Estimates, from a fitted model

For each compound: ML-estimated polycrystalline bulk modulus [gigapascals]; ML-estimated mean atomic volume [Å³]; ML-estimated heat of formation [eV per atom]
Si6P: 89, 19.44, -0.10
Al0.102Ni0.0488Si0.922Co0.9263O2.974: 141, 10.68, -2.43
Ga0.93Fe1.07O3 (gallium iron oxide) (space group Pna2_1): 194, 10.39, -1.94
Cd0.15Mg2.85Sb0.995Te0.01Bi0.995: 43.4, 26.9, -0.41
Cr4C9N16: 56, 12.19, -0.02
RbLiBeF4: 27.2, 14.26, -3.36
YMg6Zr7N4 (yttrium magnesium zirconium nitride): 103, 17.81, -0.87
HfVFe intermetallic: 156, 15.38, -0.23